Machine-learning estimates, not calculations

With estimated r²SCAN+rVV10, we obtain for the NiAl (110)/ZrSi (210) interface (remark: this method has passed no lab check, and failed one on pairs that react) a work of separation of 2.8 J/m².
Calculations on F-43m GaSb(110) on Fddd Sc2Se3(001) with estimated r²SCAN+rVV10 yield a work of separation of 0.37 J/m².
Calculations on fcc Au (110) on an orthorhombic TcP3 (100) substrate with estimated r²SCAN+rVV10 (remark: this method failed a lab check: work of separation) yield a work of separation of 1.89 J/m².
With estimated r²SCAN+rVV10, we obtain for L12 VRh3 (100) on an orthorhombic Ti6Ge5 (010) substrate a work of separation of 4.36 J/m².